{"formula": "Rb2PtCl4 (111)", "sg": "P4/mmm, tetragonal", "case": "from the bulk band edges", "xc": "ML-HSE06", "E_vac − E_VBM [eV]": 6.62}
{"formula": "KErCl4 (100)", "sg": "P2/c, monoclinic", "case": "from the bulk band edges", "xc": "ML-r²SCAN+rVV10", "remark": "4f levels left out", "E_vac − E_VBM [eV]": 6.89}